ML estimates for materials that may not exist (not calculations)

We ran ML-r2SCAN meta-GGA on the (001) surface of K2Sn3O7 in Pnma and found that its ionization energy is 5.3 eV. We ran ML-r2SCAN meta-GGA on the (110) surface of Ba3Ga2Ge3O12 in Ia-3d and found that its ionization energy is 5.3 eV. We ran ML-r2SCAN meta-GGA on the (110) surface of Al31BN32 in #134 and found that its ionization energy is 5.0 eV. When the (111) surface of germanium carbide in #216 is calculated with ML-r2SCAN+rVV10, the ionization energy is 5.4 eV. When the (210) surface of CsSrSbO3 in P213 is calculated with ML-r2SCAN meta-GGA, the ionization energy is 3.7 eV. When the (10-1) surface of AlCuSeS in #9 is calculated with ML-r2SCAN+rVV10, the ionization energy is 5.5 eV. We ran ML-r2SCAN meta-GGA on the (111) surface of FeBi3O6 in #10 and found that its ionization energy is 4.8 eV. We ran ML-r2SCAN+U on the (14-50) surface of AcHf2InO7 in R3 and found that its ionization energy is 5.8 eV. We ran ML-r2SCAN+rVV10 on the (001) surface of CaMoO4 in I41/a and found that its ionization energy is 7.8 eV. When the (0001) surface of MgRa3Te2S3 in #176 is calculated with ML-r2SCAN+rVV10, the ionization energy is 4.1 eV. When the (010) surface of In2AlAsSe3 in Cm is calculated with ML-r2SCAN+rVV10, the ionization energy is 5.7 eV. We ran ML-r2SCAN meta-GGA on the (101) surface of RuAl6InAg8F32 in #2 and found that its ionization energy is 6.0 eV. When the (110) surface of IrSiS in #4 is calculated with ML-r2SCAN meta-GGA, the ionization energy is 5.3 eV. We ran ML-r2SCAN+rVV10 on the (101) surface of ZnB2S4 in #111 and found that its ionization energy is 6.1 eV. We ran ML-r2SCAN+U on the (001) surface of Sr2Mo2F10·H2O in #64 and found that its ionization energy is 5.9 eV. We ran ML-r2SCAN meta-GGA on the (100) surface of Ca2OF2 in #14 and found that its ionization energy is 5.1 eV. When the (100) surface of Ba2Cu2SiSe5 in C2/m is calculated with ML-r2SCAN+rVV10, the ionization energy is 4.3 eV. When the (11-24) surface of PbGeTeO6 in #163 is calculated with ML-r2SCAN meta-GGA, the ionization energy is 6.8 eV. When the (301) surface of W2CaSrO8 in #82 is calculated with ML-r2SCAN meta-GGA, the ionization energy is 7.3 eV. When the (031) surface of Mg2CdZn2Se5 in Imm2 is calculated with ML-r2SCAN meta-GGA, the ionization energy is 6.2 eV. We ran ML-r2SCAN meta-GGA on the (010) surface of AlMgScGeO6 in #14 and found that its ionization energy is 7.2 eV. When the (10-11) surface of LaInO2 in P63/mmc is calculated with ML-r2SCAN+rVV10, the ionization energy is 3.9 eV. We ran ML-r2SCAN meta-GGA on the (110) surface of GaNaGeO4 in #82 and found that its ionization energy is 6.8 eV. When the (110) surface of K2HgSnS4 in I-42m is calculated with ML-r2SCAN meta-GGA, the ionization energy is 3.9 eV.